Properties predicted by machine learning for materials that may not exist (not simulated directly):

compound; space group; system; functional; remark; result
Ru3Sr on an a-ZrO2 substrate; -; -; ML-r²SCAN; "a learned potential made the glass; this method failed a lab check"; effective work function (EWF) 3.6 eV
TaNi2Ga/BeTe(110); -; -; ML-r2SCAN with HSE06 band edges; this method failed a lab check; n-type Schottky barrier 1.7 eV
trigonal Ga3Ge2InIr2Zn2; #156; -; ML-r²SCAN; -; unscreened plasma frequency 5.1 eV
HfTa3C4; I4/mmm; -; ML-r2SCAN, from the Fermi surface; -; mean free-carrier plasma frequency ωpl 7.1 eV
Tb3Y3O8F2; P21/m; -; ML-r²SCAN; -; ΔHf -3.9 eV/atom
Pb(110) contact to arsenene monolayer; -; -; ML-r2SCAN+rVV10; -; unrelaxed separation energy per unit area 0.4 J m-2
Pd2Ga/GaSb(110); -; -; ML-r2SCAN with HSE06 band edges; this method failed a lab check; n-type Schottky barrier 0.4 eV
Fm-3m Al(110) on Ibam Ba2ZnAs2(010); -; -; ML-r2SCAN+rVV10 with HSE06 band edges; this method failed a lab check; n-type Schottky barrier 0.3 eV
monoclinic PZT 80/20; #8; Bi(Pb); ML-r2SCAN with HSE06 band edges; further charges may be stable; ε(-1/0) − Ev 3.7 eV
glassy Y0.52Si0.48O1.74; -; -; ML-r²SCAN; a learned potential made the glass; εs 11
cubic Ca3Ge4Ir4; #217; -; ML-r²SCAN; -; predicted electronic band gap 0.0 eV
a-SiO2/(Ho,In)Ox/a-HfO2 (Ho:In = 50:50 in the interlayer); -; -; ML-r²SCAN; "a learned potential made the glass; this method failed a lab check; the HfO2 is largely crystalline"; change in threshold voltage -0.23 V